# Values estimated by a neural network (not calculations)

| Formula | Functional | Remark | Ideal work of separation [J/m²] |
|---|---|---|---|
| fcc Ni(111)/tetragonal Ba<sub>4</sub>As<sub>2</sub>O(001) junction | ML-r²SCAN+rVV10 | this method failed a lab check | 1.36 |
| cubic ScSb(100)/tetragonal PdHg(110) junction, fit 3 | ML-r²SCAN+rVV10 | this method failed a lab check | 1.45 |
| orthorhombic SrSnO<sub>3</sub>(010)/rhombohedral Al<sub>2</sub>O<sub>3</sub>(11-23) junction | ML-r²SCAN+rVV10 | this method failed a lab check | 2.65 |
| Cmcm TiSi2(021) on Pbca HfO2(010) | ML-r²SCAN+rVV10 | this method failed a lab check | 1.61 |
| rhombohedral PtTe(0001)/β′-NbRu(110) junction | ML-r²SCAN+rVV10 | this method failed a lab check | 2.20 |
| rock-salt PaN(111)/cubic ZrRu(100) junction, fit 3 | ML-r²SCAN+rVV10 | this method failed a lab check | 4.57 |
| L12 VRh<sub>3</sub>(111)/orthorhombic Cu<sub>2</sub>SnTe<sub>3</sub>(121) junction | ML-r²SCAN+rVV10 | this method failed a lab check | 2.43 |
| hexagonal Mg(0001)/D03 Fe<sub>3</sub>Si(110) junction | ML-r²SCAN+rVV10 | this method failed a lab check | 2.30 |